Machine-learning estimates, not calculations

{"compound": "HfW2(100) [Fd-3m] on a BaO(100) [Fm-3m] substrate", "method": "ML-r2SCAN+rVV10", "remark": "this method failed a lab check: work of separation", "ideal work of separation [J/m^2]": 1.95}
{"compound": "Nb3Te(110) [Pm-3n] on a Pd7Se2(001) [P2_1/c] substrate", "method": "ML-r2SCAN+rVV10", "ideal work of separation [J/m^2]": 4.78}